Crystal, Case, Method, Solution energy relative to the elemental solute [eV]
fcc Ag, dilute In impurity, ML-DFT-r2SCAN, -0.28